Approximate values from a learned model

According to ML-RPBE, the (130) face of Zn<sub>3</sub>Ga<sub>2</sub>Sn<sub>3</sub>Ge<sub>4</sub>Ru<sub>12</sub> in #44 has an adsorption energy of OH by RPBE of 0.0 eV.